Learned estimates of DFT results for real and hypothetical materials

Sb2Te3 monolayer/Pt3Sn (111)
functional: ML-r2SCAN+rVV10
energy per unit area to separate the interface into unrelaxed slabs: 1.30 J m-2

WS2 monolayer/Ag (110)
functional: ML-r2SCAN+rVV10
energy per unit area to separate the interface into unrelaxed slabs: 0.70 J m-2

monolayer SnS on Ir(110)
functional: ML-r2SCAN+rVV10
energy per unit area to separate the interface into unrelaxed slabs: 3.60 J m-2

monolayer SnSe2 on graphite
functional: ML-r2SCAN+rVV10
energy per unit area to separate the interface into unrelaxed slabs: 0.29 J m-2

SnO monolayer/Ca2N
functional: ML-r2SCAN+rVV10
energy per unit area to separate the interface into unrelaxed slabs: 1.30 J m-2

SnS monolayer/RuO2 (110)
functional: ML-r2SCAN+rVV10
energy per unit area to separate the interface into unrelaxed slabs: 1.90 J m-2

monolayer α-In2Se3 (tetrahedral In down) on Cu(100)
functional: ML-r2SCAN+rVV10
energy per unit area to separate the interface into unrelaxed slabs: 0.85 J m-2

Sb2Te3 monolayer/Ni (100)
functional: ML-r2SCAN+rVV10
energy per unit area to separate the interface into unrelaxed slabs: 2.68 J m-2